Machine-learning estimates, not calculations

WB(112) [I41/amd] on ThS2(100) [Pnma] | ML-predicted r2SCAN+rVV10 (remark: this method failed a lab check: work of separation) | work of separation 1.61 J/m²
LaGaO3(100) [Pnma] on Ga2AsP(100) [P-4m2] [zincblende (110)] | ML-predicted r2SCAN+rVV10 | work of separation 1.53 J/m²